compound; space group; system; theory; remark; formation energy with Fermi level in mid gap [eV]
Sm3VNi2Mo3O15; P21212; Mo-on-Ni antisite defect (Mo_Ni), under the most favorable growth conditions for the defect; ML-r2SCAN with HSE06 band edges; further charges may be stable; 1.03